Estimated by a model fitted to DFT

Cd migration by the interstitial mechanism in HfO2 (P21/c) (monoclinic, charge +2) was studied in surrogate r2SCAN, where its migration barrier equals 2.56 eV.